Approximate values: calculated results with some random noise added.

The entry for interstitial Cu at the In0.25Ga0.75N/GaN(0001) interface (impurity sheet density 2.85×10¹⁴ cm⁻²) records the approximate DFT-r2SCAN impurity segregation energy (interface minus bulk GaN) as -0.6 eV.
Note on Al_Ge or Al_Si at the Ge/Si0.25Ge0.75(001) heterointerface (impurity sheet density 1.59×10¹⁴ cm⁻²) (remark: the alloy is an ordered stand-in): segregation energy from bulk Ge with approximate DFT-HSE06 is 0.0 eV.
Approximate DFT-r2SCAN puts the segregation energy from bulk Si for In substituting for Ge or Si at the Si/Si0.75Ge0.25(001) interface (impurity sheet density 1.66×10¹⁴ cm⁻²) (remark: the alloy is an ordered stand-in) at -0.13 eV.
We report the approximate DFT-r2SCAN impurity segregation energy (interface minus bulk GaAs) for scandium sitting on aluminum or gallium sites where the AlAs layer meets the underlying GaAs(001) (impurity sheet density 0.78×10¹⁴ cm⁻²) as -0.1 eV.
Going by approximate DFT-r2SCAN, the impurity segregation energy (interface minus bulk In0.5Ga0.5P) for substitutional Bi on the P site at the In0.5Al0.5P/In0.5Ga0.5P(001) interface (impurity sheet density 0.78×10¹⁴ cm⁻²) should be about 0.0 eV.
We report the approximate DFT-r2SCAN impurity segregation energy (interface minus bulk Si0.5Ge0.5) for an interstitial copper impurity at the film-substrate interface of Si0.5Ge0.5 on Si(110) (impurity sheet density 1.19×10¹⁴ cm⁻²) (remark: the alloy is an ordered stand-in) as -0.2 eV.
Applied to Si0.5Ge0.5 on (111) Si with C substitution for either Ge or Si at the interface (impurity sheet density 1.95×10¹⁴ cm⁻²) (remark: the alloy is an ordered stand-in), approximate DFT-HSE06 gives the impurity segregation energy (interface minus bulk Si0.5Ge0.5) as -0.04 eV.
Approximate DFT-r2SCAN predicts the impurity segregation energy (interface minus bulk Al0.25Ga0.75N) for O in place of N at the interface of Al0.25Ga0.75N on GaN(0001) (0.95×10¹⁴ per cm²) to be about 0.01 eV.
For indium sitting on aluminum or gallium sites where the Al0.25Ga0.75As layer meets the underlying GaAs(001) (impurity sheet density 1.56×10¹⁴ cm⁻²), approximate DFT-r2SCAN gives the impurity segregation energy (interface minus bulk GaAs) as about 0.0 eV.
This section concerns Cu as an interstitial at the interface of Si0.5Ge0.5 on Ge(001) (1.55×10¹⁴ per cm²) (remark: another sort of site lies lower; the alloy is an ordered stand-in), whose impurity segregation energy (interface minus bulk Si0.5Ge0.5) in approximate DFT-r2SCAN is 0.05 eV.
Note that the approximate DFT-r2SCAN impurity segregation energy (interface minus bulk In0.5Ga0.5P) for substitutional Sb on the P site at the In0.5Al0.5P/In0.5Ga0.5P(001) interface (impurity sheet density 0.78×10¹⁴ cm⁻²) is 0.0 eV.
The approximate DFT-r2SCAN result for the segregation energy from bulk Si of Si0.75Ge0.25 on (001) Si with Tl substitution for either Ge or Si at the interface (impurity sheet density 0.84×10¹⁴ cm⁻²) (remark: the alloy is an ordered stand-in) is -0.12 eV.
Note on substitutional P on the As site at the AlAs/GaAs(001) interface (impurity sheet density 1.56×10¹⁴ cm⁻²): impurity segregation energy (interface minus bulk AlAs) with approximate DFT-r2SCAN is about -0.1 eV.
According to approximate DFT-HSE06, the segregation energy from bulk Ge for C replacing Ge or Si at the interface between Ge and the Si(001) substrate (impurity sheet density 1.69×10¹⁴ cm⁻²) equals -0.4 eV.
With the approximate DFT-r2SCAN functional, the segregation energy from bulk Si for Cl as an interstitial at the interface of Ge on Si(001) (0.84×10¹⁴ per cm²) (remark: another sort of site lies lower) works out to -0.06 eV.
Approximate DFT-r2SCAN impurity segregation energy (interface minus bulk In0.5Al0.5As) for substitutional Se on the As site at the In0.5Al0.5As/In0.5Ga0.5As(001) interface (impurity sheet density 0.72×10¹⁴ cm⁻²): about -0.16 eV.
